compound	functional	remark	change in threshold voltage [V]
amorphous SiO2/HfO2 with an oxide layer of 75% La and 25% Eu	ML-r2SCAN	a learned potential made the glass; this method failed a lab check; the HfO2 is largely crystalline	-0.597
stack with a mixed oxide of mercury (50%) and molybdenum (50%) between amorphous SiO2 and amorphous HfO2	ML-r2SCAN	a learned potential made the glass; this method failed a lab check; the HfO2 is largely crystalline	-0.660
stack with a mixed oxide of neodymium (75%) and radium (25%) between amorphous SiO2 and amorphous HfO2	ML-r2SCAN	a learned potential made the glass; this method failed a lab check; the HfO2 is largely crystalline	-0.764
amorphous SiO2/HfO2 with an oxide layer of 75% Ti and 25% Nd	ML-r2SCAN	a learned potential made the glass; this method failed a lab check; the HfO2 is largely crystalline	-0.186
stack with a mixed oxide of zirconium (75%) and polonium (25%) between amorphous SiO2 and amorphous HfO2	ML-r2SCAN	a learned potential made the glass; this method failed a lab check; the HfO2 is largely crystalline	-0.532
stack with a mixed oxide of molybdenum (75%) and polonium (25%) between amorphous SiO2 and amorphous HfO2	ML-r2SCAN	a learned potential made the glass; this method failed a lab check; the HfO2 is largely crystalline	-0.629
stack with a mixed oxide of radium (75%) and tantalum (25%) between amorphous SiO2 and amorphous HfO2	ML-r2SCAN	a learned potential made the glass; this method failed a lab check; the HfO2 is largely crystalline	-0.950
stack with a mixed oxide of cerium (75%) and titanium (25%) between amorphous SiO2 and amorphous HfO2	ML-r2SCAN	a learned potential made the glass; this method failed a lab check; the HfO2 is largely crystalline	-0.449
amorphous SiO2/HfO2 with an oxide layer of 75% Be and 25% Ta	ML-r2SCAN	a learned potential made the glass; this method failed a lab check; the HfO2 is largely crystalline	0.103
stack with a mixed oxide of lithium (75%) and cesium (25%) between amorphous SiO2 and amorphous HfO2	ML-r2SCAN	a learned potential made the glass; this method failed a lab check; the HfO2 is largely crystalline	-1.398
stack with a mixed oxide of niobium (50%) and ytterbium (50%) between amorphous SiO2 and amorphous HfO2	ML-r2SCAN	a learned potential made the glass; this method failed a lab check; the HfO2 is largely crystalline	-0.084
amorphous SiO2/HfO2 with an oxide layer of 75% Al and 25% Sr	ML-r2SCAN	a learned potential made the glass; this method failed a lab check; the HfO2 is largely crystalline	-0.286
amorphous SiO2/HfO2 with a mixed-oxide dipole layer (50% Gd, 50% La, 10.9×10¹⁴ cations/cm²)	ML-r2SCAN	a learned potential made the glass; this method failed a lab check; the HfO2 is largely crystalline	-0.561
stack with a mixed oxide of beryllium (75%) and lithium (25%) between amorphous SiO2 and amorphous HfO2	ML-r2SCAN	a learned potential made the glass; this method failed a lab check; the HfO2 is largely crystalline	-0.226
amorphous SiO2/HfO2 with an oxide layer of Ga, at 10.9×10¹⁴ cations/cm²	ML-r2SCAN	a learned potential made the glass; this method failed a lab check; the HfO2 is largely crystalline	0.134
stack with a mixed oxide of europium (50%) and tungsten (50%) between amorphous SiO2 and amorphous HfO2	ML-r2SCAN	a learned potential made the glass; this method failed a lab check; the HfO2 is largely crystalline	-0.291
stack with a mixed oxide of gadolinium (50%) and dysprosium (50%) between amorphous SiO2 and amorphous HfO2	ML-r2SCAN	a learned potential made the glass; this method failed a lab check; the HfO2 is largely crystalline	-0.414
stack with a mixed oxide of phosphorus (50%) and magnesium (50%) between amorphous SiO2 and amorphous HfO2	ML-r2SCAN	a learned potential made the glass; this method failed a lab check; the HfO2 is largely crystalline	-0.331
amorphous SiO2/HfO2 with an oxide layer of 75% Ho and 25% Ca	ML-r2SCAN	a learned potential made the glass; this method failed a lab check; the HfO2 is largely crystalline	-0.503
amorphous SiO2/HfO2 with an oxide layer of 75% Ba and 25% P	ML-r2SCAN	a learned potential made the glass; this method failed a lab check; the HfO2 is largely crystalline	-1.180
stack with a mixed oxide of niobium (50%) and tantalum (50%) between amorphous SiO2 and amorphous HfO2	ML-r2SCAN	a learned potential made the glass; this method failed a lab check; the HfO2 is largely crystalline	-0.224
stack with a mixed oxide of barium (75%) and promethium (25%) between amorphous SiO2 and amorphous HfO2	ML-r2SCAN	a learned potential made the glass; this method failed a lab check; the HfO2 is largely crystalline	-1.193
stack with a mixed oxide of lutetium (75%) and indium (25%) between amorphous SiO2 and amorphous HfO2	ML-r2SCAN	a learned potential made the glass; this method failed a lab check; the HfO2 is largely crystalline	-0.193
amorphous SiO2/HfO2 with a dipole layer of Cs oxide (10.9×10¹⁴ cations/cm²)	ML-r2SCAN	a learned potential made the glass; this method failed a lab check; the HfO2 is largely crystalline	-2.185
amorphous SiO2/HfO2 with a dipole layer of Nb oxide (3.6×10¹⁴ cations/cm²)	ML-r2SCAN	a learned potential made the glass; this method failed a lab check; the HfO2 is largely crystalline	-0.238
stack with a mixed oxide of holmium (75%) and germanium (25%) between amorphous SiO2 and amorphous HfO2	ML-r2SCAN	a learned potential made the glass; this method failed a lab check; the HfO2 is largely crystalline	-0.285
amorphous SiO2/HfO2 with an oxide layer of 50% Mg and 50% P	ML-r2SCAN	a learned potential made the glass; this method failed a lab check; the HfO2 is largely crystalline	-0.319
amorphous SiO2/HfO2 with an oxide layer of Ag, at 10.9×10¹⁴ cations/cm²	ML-r2SCAN	a learned potential made the glass; this method failed a lab check; the HfO2 is largely crystalline	-0.945
amorphous SiO2/HfO2 with an oxide layer of Pm, at 10.9×10¹⁴ cations/cm²	ML-r2SCAN	a learned potential made the glass; this method failed a lab check; the HfO2 is largely crystalline	-0.546
stack with a mixed oxide of aluminum (50%) and indium (50%) between amorphous SiO2 and amorphous HfO2	ML-r2SCAN	a learned potential made the glass; this method failed a lab check; the HfO2 is largely crystalline	-0.015
stack with a mixed oxide of gallium (75%) and ytterbium (25%) between amorphous SiO2 and amorphous HfO2	ML-r2SCAN	a learned potential made the glass; this method failed a lab check; the HfO2 is largely crystalline	0.040